# Values estimated by a neural network for real and hypothetical materials (not simulated directly)

| Formula | Symmetry | System | Theory | Remark | Result |
|---|---|---|---|---|---|
| V3Te | I-42m | Te and V on each other's sites, charge: 0 | ML-r2SCAN | - | energy to exchange two nearby atoms 3.13 eV |
| monoclinic MgTi$_{2}$O$_{2}$(PO$_{4}$)$_{2}$ | No. 14 | Co substitutional on Mg | ML-DD-RSH-CAM | further charges may be stable | transition level above valence band (0/-1) 6.13 eV |
| monolayer BiOI on VS2 | - | - | ML-r2SCAN+rVV10 | - | unrelaxed work of separation 0.26 J/m² |
| tetragonal TiMgNi$_{2}$ | No. 139 | - | ML-r2SCAN | - | plasma frequency 4.32 eV |
| trigonal Sr$_{10}$(GeO$_{4}$)$_{6}$S | No. 147 | - | ML-r2SCAN | - | static permittivity 12.8 |
| tetragonal Sc$_{3}$Ra$_{2}$B$_{2}$N$_{3}$ | No. 139 | - | ML-r2SCAN | - | mean linear thermal expansion at 300 K 11.2 ppm/K |
| BiO(NO3) | P21/m | (100) surface, from the bulk band edges | ML-r2SCAN | - | ionization potential 7.84 eV |
| Ni (111)/ML MoSSe (Se side down) junction | - | - | ML-r2SCAN+rVV10 | - | unrelaxed work of separation 1.20 J/m² |
| Mg$_{2}$Si (111)/BeTe (111)A heterostructure, lattice match 3 | - | - | ML-r2SCAN+rVV10 with HSE06 band edges | - | valence offset (film less substrate) 0.64 eV |
| MgTe$_{2}$O$_{5}$ (010) covered by Bi$_{4}$Se$_{3}$ (0001) | - | - | ML-r2SCAN+rVV10 with HSE06 band edges | this method failed a lab check | electron barrier 1.27 eV |
| orthorhombic SiPoO$_{4}$ | No. 52 | - | ML-r2SCANh | - | electronic permittivity 4.03 |
| rhombohedral Ca$_{2}$Hf$_{7}$O$_{16}$ | No. 148 | Ni substitutional on Hf | ML-HSE06 | further charges may be stable | transition level above valence band (0/-1) 1.26 eV |
| RbLaCl4 | Ccc2 | - | ML-r2SCAN+rVV10 | - | hole mass 4.6 m_e |
| amorphous SiO2/HfO2 with an oxide layer of 50% Ac and 50% Al | - | - | ML-r2SCAN | a learned potential made the glass; this method failed a lab check; the HfO2 is largely crystalline | threshold shift -0.337 V |
| tetragonal RaWO$_{3}$F$_{2}$ | No. 111 | - | ML-HSE06 | - | static permittivity 11.3 |
| Mg2SeS | P3m1 | (0001) surface | ML-r2SCAN+rVV10 | - | surface energy 0.75 J/m² |